| Crystal | Symmetry | System | Theory | Remark | Result |
|---|---|---|---|---|---|
| orthorhombic Cs<sub>2</sub>Cu<sub>5</sub>Se<sub>4</sub> | Cmcm, no. 63 | neutral selenium vacancy (VSe), Se-rich limit | ML-DFT (r2SCAN) | - | defect formation energy 2.2 eV |
| P-3m1 SnS2(0001) on Pm-3m LaAlO3(110) | - | - | ML-r2SCAN+rVV10 | this method failed a lab check | interfacial work of separation 0.3 J m⁻² |
| Fm-3m NaCl(100) deposited on Pm-3m Ba<sub>3</sub>SnO(100) | - | - | ML-r2SCAN+rVV10 | this method failed a lab check | interfacial work of separation 0.4 J m⁻² |
| ML MoSe<sub>2</sub> supported on Mo(110) | - | - | ML-r2SCAN+rVV10 with HSE06 band edges | this method failed a lab check | barrier height Φ<sub>Bn</sub> 0.8 eV |
| orthorhombic cadmium germanium nitride | Pna2<sub>1</sub>, no. 33 | hydrogen at an interstitial site (H<sub>i</sub>) | ML-hybrid DFT (HSE06) | further charges may be stable | (+/0) donor level above the valence band 2.2 eV |
| cubic Rb<sub>2</sub>LiBiCl<sub>6</sub> | Fm-3m, no. 225 | - | ML-hybrid DFT (HSE06) | - | estimated electronic band gap 4.5 eV |
| AlGaAs (Al fraction 0.125)/Zn<sub>0.5625</sub>Cd<sub>0.4375</sub>S<sub>0.8125</sub>Te<sub>0.1875</sub> heterojunction grown on Si<sub>0.75</sub>Ge<sub>0.25</sub>(001) | - | - | ML-HSE06 + spin-orbit coupling | this method failed a lab check | valence band offset (first layer relative to the second layer) 0.8 eV |
| fcc palladium | - | dilute Fe solute | ML-DFT (r2SCAN) | - | solution enthalpy referenced to the pure solute element -0.8 eV |
| Pnma BaCu<sub>2</sub>Se<sub>2</sub>(101) deposited on Cmc2<sub>1</sub> Y<sub>3</sub>GaO<sub>6</sub>(110) | - | - | ML-r2SCAN+rVV10 | this method failed a lab check | interfacial work of separation 1.0 J m⁻² |
| tetragonal PaOs<sub>2</sub>P<sub>2</sub> | P4<sub>2</sub>/mmc, no. 131 | (001) facet | ML-DFT (r2SCAN) | - | vacuum work function 4.1 eV |
| orthorhombic YTe<sub>2</sub>S | Cmcm, no. 63 | - | ML-DFT (r2SCAN) | - | room-temperature resistivity 17 uOhm cm |
| β-Al<sub>1.5</sub>In<sub>0.25</sub>Ga<sub>0.25</sub>O<sub>3</sub>/β-Al<sub>0.5</sub>In<sub>0.5</sub>GaO<sub>3</sub> heterojunction grown on β-Ga<sub>2</sub>O<sub>3</sub>(−201) | - | - | an ML model of a dielectric-dependent hybrid + spin-orbit coupling | this method failed a lab check | conduction band offset (second layer relative to the first layer) -0.9 eV |
| amorphous SiO2/HfO2 with an oxide layer of 75% Na and 25% Ge | - | - | ML-DFT (r2SCAN) | a learned potential made the glass; this method failed a lab check; the HfO2 is largely crystalline | threshold voltage shift -1.22 V |
| monoclinic gadolinium digermanate | C2/m, no. 12 | - | ML-hybrid DFT (HSE06) | - | estimated electronic band gap 5.8 eV |
| orthorhombic Ti<sub>10</sub>Al<sub>2</sub>GeN<sub>3</sub> | Pnma, no. 62 | Al and Ti on each other's sites, charge: 0 | ML-DFT (r2SCAN) | - | formation energy of a close antisite pair 1.7 eV |
| hexagonal Sr<sub>5</sub>Ru<sub>2</sub>O<sub>9</sub>Br<sub>2</sub> | P6<sub>3</sub>/mmc, no. 194 | evaluated at temperature T = 300 K | ML-DFT (r2SCAN) | - | lattice thermal conductivity without isotope scattering 1.5 W/m·K |